Estimates from a network trained on simulations for materials that may not exist.

Calculations on a (010)-oriented Hf7SiO16 surface [Pc, No. 7] (from the bulk band edges) with ML-r²SCAN+U yield an ionization energy of 7.96 eV.